Estimates, from a fitted model

# ML-estimated photoemission threshold [electron-volts]; ML-estimated formation enthalpy [eV per atom]; ML-estimated band gap [eV]; ML-estimated thermal conductivity [W m⁻¹ K⁻¹]; ML-estimated rigidity modulus [gigapascals]
LiTeCl₃: 6.89, -1.17, 2.43, 0.72, 8
NiCNO: 6.89, -0.45, 2.71, 8, 39
rhombohedral Al₄HgAs₄Se (R3m): 5.97, -0.56, 1.86, 3.4, 35
cubic NaK₁.₉₅Rb₀.₀₅Sb (Fm-3m): 2.54, -0.53, 1.01, 1.0, 10
Te₀.₁Si₀.₉: 5.08, -0.06, 1.01, 9, 45
Si₂S₃: 6.62, -0.73, 3.23, 5.6, 13
SbI₄: 6.13, -0.20, 1.92, 0.48, 5.8
RuTe0.2S1.8: 5.39, -0.65, 1.21, 11, 110